# Values estimated by a neural network for known or invented materials (not first-principles results)

amorphous Co74B22Ti4 was studied in ML-DFT (r2SCAN) (remark: a learned potential made the glass; the modulus is about 15% above a fully relaxed glass's), where its elastic modulus (E) equals 184 GPa.
amorphous Si45H19N28C8 at 1.741 g/cm³ was studied in ML-r2SCAN+rVV10 (remark: a learned potential made the glass), where its elastic modulus (E) equals 67 GPa.
GeTiO<sub>x</sub> glass (Ge:Ti = 52:48) was studied in ML-r2SCAN+rVV10 (remark: a learned potential made the glass), where its elastic modulus (E) equals 70 GPa.
Ca<sub>0.83</sub>Hf<sub>0.13</sub>Mg<sub>0.04</sub> glass was studied in ML-DFT (r2SCAN) (remark: a learned potential made the glass; the modulus is about 15% above a fully relaxed glass's), where its elastic modulus (E) equals 19 GPa.